Within ML-r2SCAN, Zr3TaC4 (Pm-3m, No. 221) is found to have a plasma frequency of 5.13 eV.
rock salt-type SrO(001) with an Al3Sc(111) overlayer was studied in ML-r²SCAN+rVV10 with HSE06 band edges, where its φBn equals 1.35 eV.
2L-AlSiSe3 was studied in ML-r²SCAN+rVV10 (remark: this method failed a lab check), where its energy per unit area required to separate the layers equals 0.246 J m⁻².
Within ML-HSE06 + SOC, the InAs/Al0.6875Ga0.3125As0.75Sb0.25 heterojunction grown on ZnTe(110) (remark: this method failed a lab check) is found to have a conduction band offset ΔEc (positive if lower in InAs) of 0.82 eV.